Formula	Space group	Method	Fraction of incident sunlight absorbed by an opaque specimen [%]
Ag2AlMgS4	I-4, #82	ML-DFT (r2SCAN)	79.8
Mn7Ru6	C2, #5	ML-DFT (r2SCAN)	35.6
La2ScZn2Au4	R3	ML-DFT (r2SCAN)	39.0
Ba2PdCuAl4	Amm2	ML-DFT (r2SCAN)	44.4
Ti12Ru	R-3m	ML-DFT (r2SCAN)	38.6
AlBe4S8	F-43m, #216	ML-DFT (r2SCAN)	77.1
FeSiTa2V2	Cmcm, #63	ML-DFT (r2SCAN)	39.4
Sc2MgAu3	P-3m1	ML-DFT (r2SCAN)	34.5
RhSi2Y8	C2/m, #12	ML-DFT (r2SCAN)	46.8
Er7Ga14IrNi44Rh9	Cm, #8	ML-DFT (r2SCAN)	35.9
Nb5B2C	P2/m	ML-DFT (r2SCAN)	44.1
Al2Ga5Mg5	C2/m, #12	ML-DFT (r2SCAN)	18.7
Mg17Th2	R-3m, #166	ML-DFT (r2SCAN)	25.0
As2HfTi6	P-62m, #189	ML-DFT (r2SCAN)	41.0
HfPdRhZn	Immm, #71	ML-DFT (r2SCAN)	44.6
BiLa4SbTe2	P2/m, #10	ML-r²SCAN+rVV10	62.7